Neural-network predictions for materials that may not exist.

[ML-r2SCAN+rVV10] I41/amd ScVO4(101) on Fd-3m Ge(110) (remark: this method failed a lab check): ideal work of separation (W_sep) = 0.6 J/m²
[ML-r2SCAN] tetragonal Dy1 Ir2 Si1 Sr1 (P4/nmm, no. 129), (103) surface: work function Φ = 3.2 eV